According to ML-r²SCAN+rVV10 and HSE06, CaMnGa4Se8 in P2 has a clamped-ion dielectric permittivity ε(∞) of 6.0. According to ML-r²SCAN, C4H10N10O8P2Zn3 in C2/c has an electronic contribution to the dielectric constant from r2SCAN of 2.7.